Output of a DFT surrogate for materials that may not exist.

Crystal	Functional	Remark	Static relative permittivity
amorphous Ge-Te-In (35 at.% Te and 7 at.% In, balance Ge)	ML-r2SCAN	a learned potential made the glass	28.0
amorphous Zr-Ta-Ti-O (cation ratio Zr:Ta:Ti = 51:39:10)	ML-r2SCAN	a learned potential made the glass	21.9
amorphous W-Zn-O (cation ratio W:Zn = 60:40)	ML-r2SCAN	a learned potential made the glass	10.9
amorphous N41Si25H34 at 2.112 g/cm³	ML-r2SCAN	a learned potential made the glass	5.42
amorphous In-Zn-Ge-Sn-O (cation ratio In:Zn:Ge:Sn = 64:23:9:4)	ML-r2SCAN	a learned potential made the glass	15.0
amorphous B-Si-Mg-Ca-O (cation ratio B:Si:Mg:Ca = 57:21:14:8)	ML-r2SCAN	a learned potential made the glass	5.25
amorphous B42P38Si17Zn3 oxide	ML-r2SCAN	a learned potential made the glass	4.29
amorphous Sr-H-N-Si (15 at.% H, 14 at.% N and 10 at.% Si, balance Sr, density 1.718 g/cm³)	ML-r2SCAN	a learned potential made the glass	13.7
amorphous Nb-Ba-O (cation ratio Nb:Ba = 92:8)	ML-r2SCAN	a learned potential made the glass	23.5
amorphous Te78Fe22 oxide	ML-r2SCAN	a learned potential made the glass	21.1
amorphous Zn-Zr-In-O (cation ratio Zn:Zr:In = 47:41:12)	ML-r2SCAN	a learned potential made the glass	18.7
amorphous Al<sub>38.6</sub>Y<sub>6.8</sub>O<sub>27.3</sub>N<sub>27.3</sub>	ML-r2SCAN	a learned potential made the glass	11.3